Rough figures, taken from calculations and perturbed at random.

If you need the transition level above valence band (+1/-1) for the F–O complex (F(O)–O(i)) in A-type lanthana (remark: the host may rearrange around F_O–O_i(+1); F_O–O_i(-1) has rearranged away from the named sites), approximate r2SCAN gives about 1.00 eV.
Modelling the P–H complex (P(Si)–H(i)) in zircon-type ZrSiO4 with approximate HSE06, one finds that the metastable transition level below conduction band (0/-1) is 0.8 eV.
What does approximate r2SCAN give for the free energy of segregation to grain boundaries of the Au host with Hf solute at T = 850 K? about -0.12 eV.
System: Mo diffusing interstitially in zirconium silicate (ZrSiO4) (I41/amd, no. 141, zircon-type, q = +2, unpaired electrons: 2); functional: approximate HSE06; migration barrier (along [0 0 1]): about 0.87 eV.
[approximate r2SCAN] The migration barrier (in all three dimensions) for vacancy-assisted diffusion of substitutional O on C sites in carbon (C) (Fd-3m, no. 227, diamond-cubic, q = -1, unpaired electrons: 3) (remark: The lowest form's or the saddle's largest moves, in the smaller cell and then in HSE06, add up to over 0.8 Å, so HSE06's value is less sure; If the spin changes on the way, to 1 unpaired electrons, the barrier in r2SCAN could be as low as 4.81 eV; If the spin changes on the way, to 1 unpaired electrons, the barrier in HSE06 could be as low as 5.16 eV) is 5.1 eV.
The short answer is that the approximate r2SCAN (Ansatz, relaxing) segregation energy per defect for a Σ11(113) grain boundary in Rh with F in hole 1 and F for its roomy atom is -2.65 eV.
For Be on In's site next to Be on In's site in zinc-blende InP (F-43m) (remark: the host may rearrange around Be_In–Be_In(0)), the transition level below conduction band (0/-2) at the approximate HSE06 level of theory is about 0.8 eV.
The table lists the approximate r2SCAN segregation energy (from the interior of Si0.5Ge0.5) for Li as an interstitial at the interface of Si0.5Ge0.5 on Si(110) (1.19×10¹⁴ per cm²) (remark: the alloy is an ordered stand-in) as 0.00 eV.
Method: approximate r2SCAN (Ansatz, on a learned potential's structure, mesh ang: 32); property: segregation energy per defect; structure: a Σ11(113) grain boundary in Cu with substitutional S at the loose site; value: about -0.13 eV.
Applied to Ni diffusing interstitially in yttrium oxyfluoride (YOF) (R-3m, no. 166, rhombohedral, q = +2, unpaired electrons: 2) (remark: In r2SCAN the search met a form with two or more host atoms on other elements' sites, 2.5 eV under the path's top), approximate HSE06 gives the migration barrier (within the (0 0 1) plane) as 2.49 eV.
Question: For Ge in Ag at 700 K, what is the free energy of segregation to grain boundaries in approximate r2SCAN? Answer: about -0.39 eV.
In the approximate r2SCAN description of the N–W complex (N(O)–W(Hf)) in ordered Hf0.5Zr0.5O2 (Pc, no. 7, modeled as an ordered alloy) (remark: some electrons of N_O–W_Hf(-5) may be the host's own; N_O–W_Hf(-5) may not be converged; some electrons of W_Hf(-4) may be the host's own; a level of N_O–W_Hf may be missing), the binding energy (positive if they attract) (N_O(-1) + W_Hf(-4) → N_O–W_Hf(-5)) is about -0.41 eV.
As for the La–vacancy complex (La(Sr)–V(Ti)) in tetragonal STO (I4/mcm, no. 140) (remark: sensitive to the host's soft mode; the perfect host can distort, which the reference lacks; the host may rearrange around La_Sr–v_Ti(+1); the host may rearrange around La_Sr–v_Ti(0); La_Sr–v_Ti can rearrange into a lower defect), the metastable transition level below conduction band (+1/0) with approximate HSE06 comes out at 1.9 eV.
